Approximate values from a learned model (not first-principles results)

With ML-HSE06 + SOC, we obtain for the In0.3125Ga0.6875As0.1875Sb0.8125/In0.1875Al0.8125As0.5625Sb0.4375 heterojunction grown on InAs0.75P0.25(110) (remark: this method failed a lab check) an electron barrier from the first layer into the second of 0.45 eV.

With ML-HSE06 + SOC, we obtain for Si0.5Ge0.5/Ge0.9375Sn0.0625 on Si0.78125Ge0.21875(001) (remark: this method failed a lab check) an electron barrier from the first layer into the second of 0.14 eV.

Calculations on the Ga0.1875Al0.8125Sb/In0.125Al0.875As0.125Sb0.875 heterojunction grown on GaSb(001) with ML-HSE06 + SOC (remark: this method failed a lab check) yield an electron barrier from the first layer into the second of -0.01 eV.

Calculations on the Ga0.0625In0.9375As/In0.375Al0.625As0.125Sb0.875 heterojunction grown on GaP0.0625Sb0.9375(001) with ML-HSE06 + SOC (remark: this method failed a lab check) yield an electron barrier from the first layer into the second of 1.34 eV.